Estimates for ideal, clean interfaces

- I-42d CuGaS2(110) on R-3c Al2O3(0001): surrogate r2SCAN+rVV10 interfacial work of separation 0.5 J/m²
- R-3c InF3 (0001) on P6322 BaAl2O4 (0001): surrogate r2SCAN+rVV10 interfacial work of separation 1.4 J/m²
- P4/mmm CoPt (100) on Cmcm Pd3S (111): surrogate r2SCAN+rVV10 interfacial work of separation 3.42 J/m²
- Fm-3m CaF2(110) on P-4m2 AlGaAs2(100) [zincblende (110)]: surrogate r2SCAN+rVV10 interfacial work of separation 1.2 J/m²
- P42/nmc Nb4O5 (201) on Pm-3m LaPb3 (111): surrogate r2SCAN+rVV10 interfacial work of separation 1.46 J/m²
- P-62m Pd2Ge (10-10) on Pm-3n Mo3Si (100): surrogate r2SCAN+rVV10 interfacial work of separation 4.08 J/m²
- P-6m2 WN (10-10) on I41/amd Sn (100): surrogate r2SCAN+rVV10 interfacial work of separation 0.79 J/m²
- Fm-3m NiSi2(111) on Pnma NiSi(001): surrogate r2SCAN+rVV10 interfacial work of separation 2.51 J/m²